Output of a DFT surrogate:

NiFe3YLaAs4 (P4/mmm) by ML-r²SCAN -> plasma frequency 2.3 eV
Ti3VAl2 intermetallic (P-3m1), (01-12) slab by ML-RPBE -> adsorption energy of H by RPBE -1.1 eV
Rb2CrS3 (C2/m) by ML-r²SCAN -> formation energy -1.2 eV/atom
GaBiHgSe2S2 (C2/c), (110) slab by ML-r²SCAN -> ionization potential 5.9 eV
Sr3BaSi6Ge2O20 (C2/c), (010) slab by ML-r²SCAN -> surface energy 1.1 J/m2
ZrHf2CsSiN5 (R3m), (0001) slab by ML-r2SCAN+rVV10 -> surface energy 0.2 J/m2
a-B0.55Sc0.25Hf0.2O0.64N0.64 by ML-r²SCAN (remark: a learned potential made the glass) -> static dielectric constant 13
Pb solute in Pd at 450 K by ML-r²SCAN -> free energy of segregation to grain boundaries -0.4 eV